Estimates for ideal, clean interfaces

[surrogate r²SCAN+rVV10] NdSe(100) with a ZrSi2(010) overlayer: work per unit area to separate the interface into two free surfaces = 2.19 J/m²
[surrogate r²SCAN+rVV10] Fd-3m La2Zr2O7(110) on R-3m UO2F2(0001): work per unit area to separate the interface into two free surfaces = 0.43 J/m²
[surrogate r²SCAN+rVV10] RaF2(111) with a SrRuO3(010) overlayer (remark: this method failed a lab check: work of separation): work per unit area to separate the interface into two free surfaces = 1.81 J/m²
[surrogate r²SCAN+rVV10] Ni2B(211) with a Pm(0001) overlayer: work per unit area to separate the interface into two free surfaces = 3.72 J/m²
[surrogate r²SCAN+rVV10] LiNbO2(0001) with a LaB6(111) overlayer (remark: this method failed a lab check: work of separation): work per unit area to separate the interface into two free surfaces = 0.97 J/m²
[surrogate r²SCAN+rVV10] Pm-3m ScAl3(110) on Cmcm VB(010): work per unit area to separate the interface into two free surfaces = 4.22 J/m²
[surrogate r²SCAN+rVV10] AgMg(110)–B-ended TiB2(0001) interface (remark: this method has passed no lab check, and failed one on pairs that react): reversible work per unit area to separate the interface into two free surfaces = 3.14 J/m²
[surrogate r²SCAN+rVV10] Pm-3m ScPt3(100) on Pm-3m Pd3Sn(111): work per unit area to separate the interface into two free surfaces = 3.3 J/m²
[surrogate r²SCAN+rVV10] I41md NbP(103) on Fm-3m Mg2Si(111) (remark: this method failed a lab check: work of separation): work per unit area to separate the interface into two free surfaces = 1.21 J/m²
[surrogate r²SCAN+rVV10] Al(111)–MoN(10−11) interface (remark: this method has passed no lab check, and failed one on pairs that react): reversible work per unit area to separate the interface into two free surfaces = 2.97 J/m²
[surrogate r²SCAN+rVV10] Be(0001)–W-ended WC(0001) interface (remark: this method has passed no lab check, and failed one on pairs that react): reversible work per unit area to separate the interface into two free surfaces = 4.58 J/m²
[surrogate r²SCAN+rVV10] Cr2AlC(0001) with a Ga(001) overlayer: work per unit area to separate the interface into two free surfaces = 3.92 J/m²